Surrogate-model predictions

PdCoO2 (01-15)/Ba2ZnBi2 (010) was studied in ML-r2SCAN+rVV10 (remark: this method failed a lab check: work of separation), where its work of interfacial separation equals 1.86 J/m2. BaNiF6 (10-10)/tetragonal ZrO2 (001) was studied in ML-r2SCAN+rVV10, where its work of interfacial separation equals 0.44 J/m2.